SmBO3 (space group P-1) by ML-r2SCAN shifted to the HSE06 gap => ideal solar cell efficiency η (thickness L = 0.5 μm, direct absorption) 0.0 %